Output of a DFT surrogate

glassy SiO$_2$-Sc$_2$O$_3$-Y$_2$O$_3$ (molar ratio 67.5:19.9:12.6) / an ML model of a learned potential / density: 3.29 g/cm³
amorphous As45Ga12S43 / an ML model of a learned potential / density: 3.61 g/cm³
glassy Te$_{78}$Si$_{15}$As$_7$ / an ML model of a learned potential / density: 5.06 g/cm³
glassy S$_{59}$Si$_{18}$Ge$_9$Se$_9$Sb$_5$ / an ML model of a learned potential / density: 2.30 g/cm³
glassy Si$_{0.76}$Y$_{0.18}$La$_{0.06}$O$_{1.19}$N$_{0.46}$ / an ML model of a learned potential / density: 3.34 g/cm³
glassy SiO$_2$-Y$_2$O$_3$-Sc$_2$O$_3$-Al$_2$O$_3$ (molar ratio 67.5:17.9:10.6:4) / an ML model of a learned potential / density: 3.36 g/cm³
glassy Se$_{49}$As$_{37}$Sb$_{14}$ / an ML model of a learned potential / density: 4.58 g/cm³
glassy Mg$_{0.51}$Si$_{0.49}$O$_{0.74}$N$_{0.5}$ / an ML model of a learned potential / density: 2.82 g/cm³
glassy Al$_2$O$_3$-SiO$_2$-Y$_2$O$_3$ (molar ratio 38.8:45:16.3) / an ML model of a learned potential / density: 3.24 g/cm³
amorphous Si54Ta46 oxide / an ML model of a learned potential / density: 4.33 g/cm³
glassy Mg$_{0.76}$Si$_{0.16}$Ti$_{0.08}$O$_{0.67}$N$_{0.38}$ / an ML model of a learned potential / density: 3.00 g/cm³
glassy Se$_{52}$Ge$_{18}$Si$_{15}$Te$_{15}$ / an ML model of a learned potential / density: 3.91 g/cm³